Estimates, from a fitted model

# ML-estimated optical refractive index; ML-estimated high-frequency relative permittivity; ML-estimated melting point [K]; ML-estimated thermal conductivity [W/(m K)]
CaH2WO5, 1.79 3.26 1053 2.2
LiHgBr3(H2O)2, 1.78 3.12 470 0.68
F2, 1.41 2.24 78.0 2.3
copper chromium magnesium oxide CuCr0.98Mg0.02O2, 2.48 6.0 1992 4.9
InClO, 1.90 3.50 1362 6.3
Ca4SbH6Br2N3, 2.02 3.95 956 2.4
strontium nickel aluminum oxide Sr3Ni0.8Al1.2O7, 2.04 3.99 1685 1.9
PrSbBi2RuO9, 2.43 5.8 1436 1.3